Estimates from a network trained on simulations for real and hypothetical materials.

We ran ML-HSE06 + spin-orbit coupling on the GaSb/InxAl1−xAs (x = 0.75) interface on a (001) In0.75Al0.25As substrate (remark: this method failed a lab check) and found that its hole barrier from the first layer into the second is 0.86 eV.